Task: estimate the ML-r2SCAN+rVV10 with HSE06 band edges result for monolayer BiOBr on Au(110) (remark: this method failed a lab check).
Answer: Schottky barrier Φn -0.28 eV

Q: What does ML-r2SCAN+rVV10 with HSE06 band edges give for monolayer MoSi2N4 on Cu(110) (remark: this method failed a lab check)?
A: The Schottky barrier Φn is 0.00 eV.

Task: estimate the ML-r2SCAN+rVV10 with HSE06 band edges result for 1L-α-In2Se3 (tetrahedral In down) supported on NbC(100) (remark: this method failed a lab check).
Answer: Schottky barrier Φn 0.00 eV

Task: estimate the ML-r2SCAN+rVV10 with HSE06 band edges result for 1L-MoS2 supported on Rh(110) (remark: this method failed a lab check).
Answer: Schottky barrier Φn 0.85 eV

Task: estimate the ML-r2SCAN+rVV10 with HSE06 band edges result for monolayer MoS2 on ZrN(100) (remark: this method failed a lab check).
Answer: Schottky barrier Φn 0.23 eV

Q: What does ML-r2SCAN+rVV10 with HSE06 band edges give for monolayer SnSe2 on Sn(101) (remark: this method failed a lab check)?
A: The Schottky barrier Φn is 0.05 eV.

Q: What does ML-r2SCAN+rVV10 with HSE06 band edges give for 1L-SnSe2 supported on PtTe (remark: this method failed a lab check)?
A: The Schottky barrier Φn is 0.17 eV.

Q: What does ML-r2SCAN+rVV10 with HSE06 band edges give for 1L-HfS2 supported on TiTe2 (remark: this method failed a lab check)?
A: The Schottky barrier Φn is 0.29 eV.

Q: What does ML-r2SCAN+rVV10 with HSE06 band edges give for 1L-ZrS3 supported on Ti(0001) (remark: this method failed a lab check)?
A: The Schottky barrier Φn is 0.06 eV.

Task: estimate the ML-r2SCAN+rVV10 with HSE06 band edges result for 1L-SnS supported on Ta(110) (remark: this method failed a lab check).
Answer: Schottky barrier Φn 1.01 eV

Q: What does ML-r2SCAN+rVV10 with HSE06 band edges give for 1L-WSi2N4 supported on Sb(01-12) (remark: this method failed a lab check)?
A: The Schottky barrier Φn is 1.11 eV.

Q: What does ML-r2SCAN+rVV10 with HSE06 band edges give for 1L-arsenene supported on Cu3Au(111) (remark: this method failed a lab check)?
A: The Schottky barrier Φn is 0.66 eV.